intermetallic MgTi4Fe5 [P4/mmm] | ML-DFT-r2SCAN | longitudinal sound speed 5.80 km/s
intermetallic UCuGa [Pnma] | ML-DFT-r2SCAN | longitudinal sound speed 3.77 km/s
Cs2Pb4O7 [P-1] | ML-DFT-r2SCAN | longitudinal sound speed 2.90 km/s
magnesium manganese nickel selenide MgMnNi2Se2 [F-43m] | ML-DFT-r2SCAN | longitudinal sound speed 4.90 km/s
intermetallic Sc4Ta5Zr [P4/mmm] | ML-DFT-r2SCAN | longitudinal sound speed 4.21 km/s
Cs4MnSb2S8 [P-1] | ML-r²SCAN+rVV10 | longitudinal sound speed 2.80 km/s
Sc4Se2S3 [C2/m] | ML-DFT-r2SCAN | longitudinal sound speed 5.92 km/s
intermetallic La7Y15Ag3Pd7 [I4/m] | ML-DFT-r2SCAN | longitudinal sound speed 3.52 km/s
Co2ScPt9 [P4/mmm] | ML-DFT-r2SCAN | longitudinal sound speed 4.52 km/s
Bi4Te3Se3 [R3m] | ML-r²SCAN+rVV10 | longitudinal sound speed 2.73 km/s
LaCrGa4Ge2Se11 [Pnma] | ML-DFT-r2SCAN | longitudinal sound speed 3.57 km/s
lanthanum yttrium ruthenium silicide LaYRu4Si4 [P4/mmm] | ML-DFT-r2SCAN | longitudinal sound speed 5.95 km/s